Estimates for ideal, clean interfaces

NiO(100) (Fm3̄m)/Sr₂ZnN₂(001) (I4/mmm) interface by surrogate r2SCAN+rVV10 -> work of separation 0.94 J/m²
film of Sr(001) on MoSi₂(001) by surrogate r2SCAN+rVV10 (remark: this method has passed no lab check, and failed one on pairs that react) -> work of separation 2.08 J/m²
TiSi₂(001) (Fddd)/RbNdS₂(101̄4) (R3̄m) interface by surrogate r2SCAN+rVV10 (remark: this method failed a lab check: work of separation) -> work of separation 0.82 J/m²
ZrO₂(110) (Fm3̄m)/CaSb₂O₆(101̄2) (P3̄1m) interface by surrogate r2SCAN+rVV10 -> work of separation 1.83 J/m²
Y₃Ge₄(001) (Cmcm)/Hf(0001) (P6₃/mmc) interface by surrogate r2SCAN+rVV10 -> work of separation 2.99 J/m²
P63/mmc Zn(10-10) on P63/m LaBr3(11-20) by surrogate r2SCAN+rVV10 (remark: this method failed a lab check: work of separation) -> work of separation 0.27 J/m²
ThRh₃(100) (Pm3̄m)/CuAl(001) (C2/m) interface by surrogate r2SCAN+rVV10 -> work of separation 5.74 J/m²
film of Ir(111) on WSi₂(101) by surrogate r2SCAN+rVV10 (remark: this method has passed no lab check, and failed one on pairs that react) -> work of separation 4.45 J/m²